Surrogate-model predictions

When the Pt3Ge2 (100) [Pnma]/SrZnF4 (112) [I41/a] interface is calculated with estimated r2SCAN+rVV10 (remark: this method failed a lab check: work of separation), the separation work is 0.86 J/m^2.

When the ScRh3 (110) [Pm-3m]/Re (10-10) [P63/mmc] interface is calculated with estimated r2SCAN+rVV10, the separation work is 4.8 J/m^2.